Estimates for ideal, clean interfaces

* P4/mmm FeNi(001) on P63mc Ru7B3(0001): ML-r²SCAN+rVV10 work of separation W_sep 5.22 J/m2
* R-3m HgIn(10-14) on Pnma SrH2(001): ML-r²SCAN+rVV10 (remark: this method failed a lab check: work of separation) work of separation W_sep 0.84 J/m2
* Pm-3m VIr3(100) on P-6m2 WC(11-20): ML-r²SCAN+rVV10 work of separation W_sep 5.59 J/m2
* RuO2 (101) (P4_2/mnm)/HfRu (110) (Pm-3m) stack: ML-r²SCAN+rVV10 work of separation W_sep 4.27 J/m2
* Ba2ZnBi2 (011) (Ibam)/InSe (0001) (P6_3/mmc) stack: ML-r²SCAN+rVV10 work of separation W_sep 0.41 J/m2
* Ti5Al2C3 (0001) (R-3m)/BeO (10-10) (P6_3mc) stack: ML-r²SCAN+rVV10 (remark: this method failed a lab check: work of separation) work of separation W_sep 1.81 J/m2
* Cu3Sn (100) (Pmmn)/NdGa2 (0001) (P6/mmm) stack: ML-r²SCAN+rVV10 work of separation W_sep 2.41 J/m2
* Bi2Se3 (0001) (R-3m)/LaSeF (0001) (P6_3/mmc) stack: ML-r²SCAN+rVV10 work of separation W_sep 0.34 J/m2
* Nb2GaC (0001) (P6_3/mmc)/Rb2Se (111) (Fm-3m) stack: ML-r²SCAN+rVV10 (remark: this method failed a lab check: work of separation) work of separation W_sep 0.76 J/m2
* Fd-3m ZrW2(110) on I4/mmm MoSi2(101): ML-r²SCAN+rVV10 work of separation W_sep 4.83 J/m2
* K2Pt (111) (Fm-3m)/LaBr3 (10-10) (P6_3/m) stack: ML-r²SCAN+rVV10 work of separation W_sep 0.35 J/m2
* Ti5Te4 (110) (I4/m)/TiB2 (10-11) (P6/mmm) stack: ML-r²SCAN+rVV10 work of separation W_sep 1.55 J/m2
* Ni3Si (111) (Pm-3m)/Na (100) (Im-3m) stack: ML-r²SCAN+rVV10 work of separation W_sep 1.41 J/m2
* TmIn3 (111) (Pm-3m)/DyH2 (111) (Fm-3m) stack: ML-r²SCAN+rVV10 work of separation W_sep 1.6 J/m2
* Cu3Al (100) (Pmmn)/FePd (001) (P4/mmm) stack: ML-r²SCAN+rVV10 work of separation W_sep 3.46 J/m2
* FeCo (110) (Pm-3m)/NiB (111) (Cmcm) stack: ML-r²SCAN+rVV10 work of separation W_sep 4.56 J/m2
* Ta (100) (Im-3m)/CoPt (101) (P4/mmm) stack: ML-r²SCAN+rVV10 work of separation W_sep 4.72 J/m2
* MnPt (001) (P4/mmm)/Sr2TiO4 (001) (I4/mmm) stack: ML-r²SCAN+rVV10 (remark: this method failed a lab check: work of separation) work of separation W_sep 1.44 J/m2
* R-3m MgAl2Se4(0001) on P41212 TeO2(110): ML-r²SCAN+rVV10 work of separation W_sep 0.18 J/m2
* TmTl (110) (Pm-3m)/NdMg2 (100) (Fd-3m) stack: ML-r²SCAN+rVV10 work of separation W_sep 1.81 J/m2
* AuBr (001) (P4_2/ncm)/SrS2 (001) (I4/mcm) stack: ML-r²SCAN+rVV10 work of separation W_sep 0.2 J/m2
* BaMg2P2 (0001) (P-3m1)/Zr2N2S (0001) (P6_3/mmc) stack: ML-r²SCAN+rVV10 work of separation W_sep 0.86 J/m2
* P63/mmc Al5C3N(0001) on R-3m NaYS2(0001): ML-r²SCAN+rVV10 work of separation W_sep 0.35 J/m2
* TaB2 (10-11) (P6/mmm)/DyH2 (110) (Fm-3m) stack: ML-r²SCAN+rVV10 work of separation W_sep 1.92 J/m2
* calcite-structured CaCO3 (10−14) covered by Zn (0001): ML-r²SCAN+rVV10 (remark: this method failed a lab check: a work of adhesion's change between two substrates) work of separation W_sep 0.41 J/m2
* Nb5Si3 (100) (I4/mcm)/FePt (001) (P4/mmm) stack: ML-r²SCAN+rVV10 work of separation W_sep 4.62 J/m2
* R-3c Ga2O3(10-11) on P63/mmc BaNiO3(11-20): ML-r²SCAN+rVV10 work of separation W_sep 1 J/m2
* Zr2Ni (211) (I4/mcm)/NdSb (100) (Fm-3m) stack: ML-r²SCAN+rVV10 work of separation W_sep 2.1 J/m2
* AlTi4N3 (0001) (P6_3/mmc)/VNi3 (001) (I4/mmm) stack: ML-r²SCAN+rVV10 work of separation W_sep 5.71 J/m2
* Ti5Si4 (100) (P4_12_12)/NiF2 (110) (P4_2/mnm) stack: ML-r²SCAN+rVV10 (remark: this method failed a lab check: work of separation) work of separation W_sep 1.31 J/m2
* ZrRh3 (110) (Pm-3m)/TiS3 (10-1) (P2_1/m) stack: ML-r²SCAN+rVV10 (remark: this method failed a lab check: work of separation) work of separation W_sep 3.17 J/m2
* CoB (001) (Pnma)/GdGaO3 (110) (Pnma) stack: ML-r²SCAN+rVV10 (remark: this method failed a lab check: work of separation) work of separation W_sep 2.02 J/m2